- LaTc electrode on Al2O3: ML-DFT-r2SCAN (remark: a learned potential made the glass; this method failed a lab check) effective gate work function φ_m,eff 3.32 eV
- Tc3In on amorphous Al2O3: ML-DFT-r2SCAN (remark: a learned potential made the glass; this method failed a lab check) effective gate work function φ_m,eff 4.15 eV
- crystalline W3YC4 on amorphous Al2O3: ML-DFT-r2SCAN (remark: a learned potential made the glass; this method failed a lab check) effective gate work function φ_m,eff 3.85 eV
- crystalline BeCr electrode on ZrO2, with 7 O/nm² at the interface: ML-DFT-r2SCAN (remark: a learned potential made the glass; this method failed a lab check) effective gate work function φ_m,eff 4.14 eV